# Properties predicted by machine learning (not calculations)

ML-DFT (r2SCAN) gives Fe87Nb6P7 metallic glass (remark: a learned potential made the glass) a formation energy of 0.0 eV/atom.
ML-r2SCAN+rVV10 predicts that double-layer LiBiO2 (remark: this method failed a lab check) has a work of separation of 0.35 J/m².
ML-DFT (r2SCAN) predicts that IrCoTi2(0 0 1) surface (P4/mmm, #123) has a surface energy of 2.6 J/m².
an ML model of the study of a defect (r2SCAN+rVV10, against HSE06's band edges) predicts that K in an interstitial position in CdAg2GeTe3Se (Cm, #8) (remark: further charges may be stable) has a defect's formation energy in mid-gap, under the growth that favours it of 1.5 eV.
ML-DFT (r2SCAN) predicts that a-SiO2/a-HfO2 (oxide layer: 75% Yb + 25% Ga) (remark: a learned potential made the glass; this method failed a lab check; the HfO2 is largely crystalline) has a threshold shift of -0.18 V.
ML-hybrid DFT (HSE06) predicts that UAgLiS3 (Cmcm, #63) has an estimated band gap of 2.2 eV.
ML-DFT (r2SCAN) predicts that CeZrSr4O8 (I-4, #82) has a hole mass of 4 m_e.
ML-HSE06 + SOC gives the magnesium telluride/Cd0.25Mg0.75Te interface, coherently strained to (110)-oriented InSb (remark: this method failed a lab check) an electron barrier from the first layer into the second of -0.3 eV.
ML-DFT (r2SCAN) gives a-SiO2/a-HfO2 (oxide layer: 50% Ba + 50% Ca) (remark: a learned potential made the glass; this method failed a lab check; the HfO2 is largely crystalline) a threshold shift of -1.18 V.
ML-DFT (r2SCAN) predicts that MgOs on amorphous HfSiO4 (remark: a learned potential made the glass; this method failed a lab check) has an effective work function of 3.7 eV.
ML-DFT (r2SCAN) gives TaPd4Zn5 (P4/mmm) a shear modulus of 56 GPa.
ML-DFT (r2SCAN) gives NbLaN (P4/nmm, #129) a resistivity at 300 K of 36 μΩ cm.
ML-DFT (r2SCAN) gives TcNbB3(0 1 0) surface (Cmcm, #63) a surface energy of 2.5 J/m².
ML-r2SCAN+rVV10 gives hexagonal tungsten carbide (10-10) with a cubic ZrRh3(100) overlayer (remark: this method failed a lab check) a work of separation of 5.4 J/m².
ML-DFT (r2SCAN) gives Be2AgCsF6 (C2/c, #15) a formation energy of -3.0 eV per atom.
ML-DFT (r2SCAN) predicts that Lu4Nb13Ge2Pb4C8 (P2/c, #13) has a shear modulus of 65 GPa.